Crystal	Space group	Method	Reflectivity at 650 nm [%]
Li2AuSnSe4	I-42m	ML-DFT (r2SCAN)	17.5
Y7Cu4Ni12Bi16S	I222	ML-DFT (r2SCAN)	51.8
Ag4Zn3Ga4	Pmmm	ML-DFT (r2SCAN)	80.5
Mg6CrGa2	P-62m	ML-DFT (r2SCAN)	74.0
SrNi2Sn5	Immm	ML-DFT (r2SCAN)	64.7
MnCu2Au2Zn2	C2/m	ML-DFT (r2SCAN)	68.9
Mg5ZnTe	P4/mmm	ML-DFT (r2SCAN)	68.2
Co4Cr2CO	P-3m1	ML-DFT (r2SCAN)	59.0
Mg5ZnSn	P4/mmm	ML-DFT (r2SCAN)	70.0
CuZnO2	P6_3/mmc	ML-r²SCAN+U	16.0
SrGa6Co2Bi3Rh	Immm	ML-DFT (r2SCAN)	56.7
Ca4Ta3S10	I4/mmm	ML-DFT (r2SCAN)	15.0
CaPdAgNi	R3m	ML-DFT (r2SCAN)	57.2
Mg2PdAl3	P6_3/mmc	ML-DFT (r2SCAN)	68.0
Nd4MnCuTe3P2	P3m1	ML-DFT (r2SCAN)	32.8
Rh4AgIn5	P4/mmm	ML-DFT (r2SCAN)	55.0
Sr4Cu3Ge8Pt	P3m1	ML-DFT (r2SCAN)	48.5
YPd2InFe	P4/nmm	ML-DFT (r2SCAN)	60.1
Sc2VSi	P63/mmc	ML-DFT (r2SCAN)	50.2
MgRh6Bi4	P-6m2	ML-DFT (r2SCAN)	53.1
LaRhIr2	R-3m	ML-DFT (r2SCAN)	66.5
Ni5Cu2Al	I4/mmm	ML-DFT (r2SCAN)	68.2
SrYMg2P2	P-3m1	ML-DFT (r2SCAN)	28.9
Ti6MnP2	P-62m	ML-DFT (r2SCAN)	58.4
ScZrIn2	Amm2	ML-DFT (r2SCAN)	47.6
OCuZn	Amm2	ML-DFT (r2SCAN)	35.3
HfTiFe3Si4	Pm	ML-DFT (r2SCAN)	50.0
In15Ga2Bi3As2O6	P4/mmm	ML-DFT (r2SCAN)	56.5
WFe2P2	Imm2	ML-DFT (r2SCAN)	52.1
Ca2Fe2C3	C2/m	ML-DFT (r2SCAN)	42.7
TaCuRuPd	I-4m2	ML-DFT (r2SCAN)	55.4
cubic Laves phase ThIr2	-	ML-DFT (r2SCAN)	60.6